Surrogate-model predictions

| Crystal | Space group | Case | Functional | Remark | Result |
|---|---|---|---|---|---|
| 4H-SiC | P63mc | O_C substitution beside Cl substituting for C | ML-HSE06 | shallow levels aren't counted | ε(0/-1) above the valence band maximum 2.83 eV |
| theta-Al2O3 | - | S_O-Y_Al complex | ML-HSE06 | shallow levels aren't counted | ε(+4/+3) above the valence band maximum 0.3 eV |
| silicon | - | Ag_Si-O_Si pair | estimated HSE06 | shallow levels aren't counted | +1/0 thermodynamic level (from VBM) 0.34 eV |
| BN | F-43m | Fe on B's site next to interstitial vanadium (V, which isn't a vacancy) | ML-predicted HSE06 | shallow levels aren't counted | transition level above valence band (0/-1) 5.04 eV |
| C | Fd-3m | Hf on C's site next to interstitial Ni | surrogate HSE06 | shallow levels aren't counted | transition level for 0/-1 relative to the VBM 4.21 eV |
| molybdenite (MoS2) | P63/mmc | Ge on Mo's site next to a vacancy of S | ML-estimated HSE06 | shallow levels aren't counted | location of ε(-1/-2) above the valence band edge 0.88 eV |
| monoclinic HfO2 | - | interstitial Li atom adjacent to a vacancy on the O sublattice | ML-predicted HSE06 | shallow levels aren't counted | transition level above valence band (+3/+1) 3.4 eV |
| HfZrO4 | Pc | B_Zr-Y_Hf complex, an ordered alloy | estimated HSE06 | shallow levels aren't counted | transition level for +1/0 relative to the VBM 0.68 eV |
| wurtzite GaN | - | S at a N site paired with the N vacancy | ML-estimated HSE06 | shallow levels aren't counted | (+1/0) level measured from the valence band maximum 2.57 eV |
| rutile SnO2 | - | In_Sn-Y_Sn complex | surrogate HSE06 | shallow levels aren't counted | thermodynamic +1/0 level above the valence band 0.33 eV |
| zinc-blende GaSb | - | nearest-neighbour configuration of a single Y atom replacing Ga and the Li-on-Ga substitution | ML-estimated HSE06 | shallow levels aren't counted | transition level above valence band (-1/-2) 0.14 eV |
| zinc-blende AlAs | - | F_As substitutional defect and Ta substituting for Al side by side | ML-estimated HSE06 | shallow levels aren't counted | ε(+4/+2) referenced to the valence band edge 0.01 eV |